Values estimated by a neural network:

Task: estimate the ML-r²SCAN+rVV10 result for TaC(100) on an AlB₂(10-11) substrate.
Answer: ΔΦ (TaC relative to AlB₂) -0.9 eV

Q: What does ML-r²SCAN+rVV10 give for BaAg₂(011) on a Nb₂Se(001) substrate?
A: The ΔΦ (BaAg₂ relative to Nb₂Se) is -1.4 eV.

Q: What does ML-r²SCAN+rVV10 give for ScS(100) on a LaRu₂(111) substrate?
A: The ΔΦ (ScS relative to LaRu₂) is 0.0 eV.

Q: What does ML-r²SCAN+rVV10 give for TaB₂(10-11) on a Nb₃Sn(110) substrate?
A: The ΔΦ (TaB₂ relative to Nb₃Sn) is 0.8 eV.

Q: What does ML-r²SCAN+rVV10 give for P63/mmc Mg(10-10) on Fd-3m TiW(110) [bcc (110)], fit 4?
A: The ΔΦ (Mg relative to TiW) is -1.0 eV.

Q: What does ML-r²SCAN+rVV10 give for TiRe(110) on a Hf₅Si₃(10-11) substrate?
A: The ΔΦ (TiRe relative to Hf₅Si₃) is 1.1 eV.

Task: estimate the ML-r²SCAN+rVV10 result for PdTe(10-11) on a TaIr₃(111) substrate.
Answer: ΔΦ (PdTe relative to TaIr₃) -0.5 eV

Task: estimate the ML-r²SCAN+rVV10 result for AcH₂(111) on a Fe(111) substrate, lattice match 3.
Answer: ΔΦ (AcH₂ relative to Fe) -1.5 eV

Q: What does ML-r²SCAN+rVV10 give for Ti₃AlC(110) on a TiN(100) substrate?
A: The ΔΦ (Ti₃AlC relative to TiN) is 0.7 eV.

Task: estimate the ML-r²SCAN+rVV10 result for ScPd₃(111) on a Co₂MnSi(110) substrate.
Answer: ΔΦ (ScPd₃ relative to Co₂MnSi) -0.2 eV

Task: estimate the ML-r²SCAN+rVV10 result for Pt(111) on a TiAl(110) substrate.
Answer: ΔΦ (Pt relative to TiAl) 1.7 eV

Q: What does ML-r²SCAN+rVV10 give for FeNi₃(110) on an Ir(110) substrate, lattice match 2?
A: The ΔΦ (FeNi₃ relative to Ir) is -0.7 eV.

Q: What does ML-r²SCAN+rVV10 give for Dy(0001) on a NdSe(100) substrate?
A: The ΔΦ (Dy relative to NdSe) is 0.8 eV.

Q: What does ML-r²SCAN+rVV10 give for Ni(111) on a TiC(100) substrate?
A: The ΔΦ (Ni relative to TiC) is 0.4 eV.

Q: What does ML-r²SCAN+rVV10 give for InBi(001) on an Ir₂Si(001) substrate?
A: The ΔΦ (InBi relative to Ir₂Si) is -0.7 eV.

Task: estimate the ML-r²SCAN+rVV10 result for Co₂MnSi(111) on a PdHg(101) substrate.
Answer: ΔΦ (Co₂MnSi relative to PdHg) -0.7 eV